A fitted model's guesses for real and hypothetical materials (not first-principles results)

monoclinic As2 Cu1 F14 Ga1 [P21/c] | ML-r2SCAN+rVV10 | electron band mass: 1.75 m0
RbAgAlF6 [C2] | ML-r2SCAN | electron band mass: 16.7 m0
In(SeO3)F [P21/m] | ML-r2SCAN | electron band mass: 0.68 m0
HfNb$_{2}$O$_{7}$ [Pnma, orthorhombic] | ML-r2SCAN+rVV10 | electron band mass: 1.03 m0
Bi$_{7}$Nb$_{3}$O$_{18}$ [P1, triclinic] | ML-r2SCAN | electron band mass: 1.60 m0
ZnGa2Te3O [P1] | ML-r2SCAN+rVV10 | electron band mass: 0.253 m0
Y2GaSnO6 [R3] | ML-r2SCAN+U | electron band mass: 1.81 m0
NaTiAg3RuO6 [Cm] | ML-r2SCAN | electron band mass: 3.4 m0
CsGdSeS [R3m] | ML-r2SCAN+rVV10 | electron band mass: 0.54 m0
Hf$_{2}$Ge$_{3}$Se$_{4}$I$_{3}$Cl$_{13}$ [P2$_{1}$/m, monoclinic] | ML-r2SCAN+rVV10 | electron band mass: 2.9 m0
Sn$_{2}$As$_{2}$Se$_{5}$ [P$\bar{3}$m1, trigonal] | ML-r2SCAN+rVV10 | electron band mass: 0.206 m0
K$_{2}$RbFe(CN)$_{6}$ [P2$_{1}$/c, monoclinic] | ML-r2SCAN | electron band mass: 29 m0
Sr$_{3}$NdGa$_{2}$Ni$_{2}$O$_{10}$ [P$\bar{1}$, triclinic] | ML-r2SCAN+U | electron band mass: 1.27 m0
C$_{7}$H$_{9}$F$_{2}$O$_{4}$P [P$\bar{3}$m1, trigonal] | ML-r2SCAN+rVV10 | electron band mass: 4.1 m0
CdGa$_{2}$SnAs$_{4}$ [I$\bar{4}$2m, tetragonal] | ML-r2SCAN | electron band mass: 0.050 m0
Sr$_{2}$SiS$_{8}$O$_{28}$ [P2$_{1}$/c, monoclinic] | ML-r2SCAN | electron band mass: 0.72 m0
Pr$_{2}$TeO$_{6}$ [P2$_{1}$2$_{1}$2$_{1}$, orthorhombic] | ML-HSE06 with spin-orbit coupling where it matters | electron band mass: 0.63 m0
Ga$_{7}$GeAs$_{3}$S$_{4}$ [R3m, rhombohedral] | ML-r2SCAN+rVV10 | electron band mass: 0.154 m0
Cu$_{4}$Si$_{3}$O$_{10}$ [I4$_{1}$/amd, tetragonal] | ML-r2SCAN+U | electron band mass: 19.4 m0
Ra2InSb2F [P-4m2] | ML-r2SCAN+rVV10 | electron band mass: 0.180 m0
K$_{2}$BeBiBH$_{4}$ [Cm, monoclinic] | ML-r2SCAN+rVV10 | electron band mass: 0.55 m0
Ba$_{2}$RaSr$_{3}$As$_{3}$Cl$_{3}$ [R3m, rhombohedral] | ML-r2SCAN+rVV10 | electron band mass: 0.45 m0
Cs3K3Rb2Cl8 [P63] | ML-r2SCAN+rVV10 | electron band mass: 0.46 m0
K$_{2}$TaSBr$_{5}$ [P$\bar{1}$, triclinic] | ML-r2SCAN+rVV10 | electron band mass: 1.91 m0